Source of all values: a machine-learned model estimating the named method's output, not calculations or measurements. Some random noise has been added.

Our ML-predicted HSE06 estimate of the vacancy-dopant cluster binding energy (amount by which the neutral cluster lies below all its isolated neutral parts) for the AlS3V cluster in silicon is 8.9 eV.
The value we adopt for the ML-predicted HSE06 pair stabilization energy (energy saved by combining two neutral defects into a neutral complex) of the V_W defect and Li substituting for W side by side in WSe2 (P63/mmc) is about 0.31 eV.
The interfacial segregation energy that ML-predicted r2SCAN assigns to Pt at an interstitial site at the amorphous Ba0.8La0.2O1.1/Si(001) interface (remark: an idealized interface; a learned potential made the glass) is about -0.6 eV.
Using ML-predicted HSE06, we find that the pair stabilization energy (energy saved by combining two neutral defects into a neutral complex) for the first-neighbour pair formed by the Cl-on-O substitution and Se on the O sublattice in anatase TiO2 is 0.90 eV.
Our ML-predicted r2SCAN+rVV10 estimate of the relaxed separation energy per unit area for Ag(111)/HfO2(001) (baddeleyite structure) with O at a dose of 6.3e14 cm^-2 between film and substrate (remark: this method failed a lab check: a work of adhesion's change between two substrates) is 1.48 J/m2.
Q: What is the ML-predicted r2SCAN segregation energy (dopant energy at the best interface site minus that inside the semiconductor) for an interstitial Sc atom in the interfacial region of amorphous AlO1.29N0.14/Si(001) (remark: an idealized interface; a learned potential made the glass)? A: -2.3 eV.
For the F interstitial in the interfacial region of Ta3Sn/Si(111) (remark: an idealized interface), the ML-predicted r2SCAN segregation energy (energy change on moving the dopant from inside the semiconductor to its most stable interface site) is -1.02 eV.
